Learned estimates of DFT results.

CsNaSnSi5As6 (P21/m), (101) surface / ML-r2SCAN meta-GGA / IP: 4.0 eV
phosphorus-sulfur glass (36 at.% P and 64 at.% S) / ML-r2SCAN with HSE06's shift (remark: a learned potential made the glass; this method failed a lab check) / predicted Tauc bandgap Eg: 2.7 eV
KF(100)/CaPdF6(01-12) interface / ML-r2SCAN+rVV10 with HSE06 band edges / ΔEv (film relative to the substrate): 1.2 eV
Mg2SiO4 (P2_1/m) / ML-r2SCAN meta-GGA / direction-averaged phonon thermal conductivity of the isotopically pure crystal at 300 K from the Boltzmann transport equation with r2SCAN: 10 W/(m·K)
La4AsPSe2 (P2/m) / ML-r2SCAN+rVV10 / free-carrier plasma frequency: 4.0 eV
Os(10-10)/1L WS2 / ML-r2SCAN+rVV10 with HSE06 band edges (remark: this method failed a lab check) / electron Schottky barrier: 0.9 eV
Mg8Te6SeS (P3) / ML-r2SCAN+rVV10 (remark: without LO-TO splitting) / maximum zone-center phonon frequency (no LO-TO splitting): 332 cm^-1
Hg4NbO4 (I-42m) / ML-r2SCAN meta-GGA / predicted electronic band gap: 0.0 eV
HfZrBiSb (P-6m2) / ML-r2SCAN+rVV10 / G-modulus: 52 GPa
F-43m VFeSb(110) on F-43m ZnTe(110) / ML-r2SCAN+rVV10 with HSE06 band edges / ΔEv (film relative to the substrate): 0.7 eV
BiCuO3 (R3c) / ML-HSE06 hybrid DFT / predicted electronic band gap: 1.3 eV
Si0.40625Ge0.5625Sn0.03125/Sn1−xGex (x = 0.78125) heterostructure, coherently strained to (110)-oriented Cd0.625Mg0.375S / ML-HSE06 + SOC (remark: this method failed a lab check) / ΔEc (second layer relative to the first layer): 0.0 eV
Ta4Ag3Al4N2 (P-1) / ML-r2SCAN, quasi-harmonic to first order / r2SCAN-calculated average linear thermal expansivity at T = 300 K: 10 10⁻⁶/K
Cs4Zn3Te2Se3 (Cmm2) / ML-r2SCAN+rVV10 / G-modulus: 11 GPa
Y(0001) on LaB6(111) (calcium hexaboride structure) / ML-r2SCAN+rVV10 (remark: this method failed a lab check) / interface separation energy: 2.4 J/m^2
CdTi6S4 (Cmcm) / ML-DFT (PBEsol) / E_f: -1.2 eV atom⁻¹